compound, theory, remark, result
Rb2PtS2(001) [Immm] covered by CdSiAs2(101) [I-42d], ML-r2SCAN+rVV10, this method failed a lab check, work of separation 0.37 J m⁻²
"ZnS1−xSex (x = 0.625)/AlxGa1−xAs (x = 0.3125) heterojunction, coherently strained to (110)-oriented InP", ML-HSE06 + spin-orbit coupling, this method failed a lab check, conduction band offset of Al0.3125Ga0.6875As with respect to ZnS0.375Se0.625 0.05 eV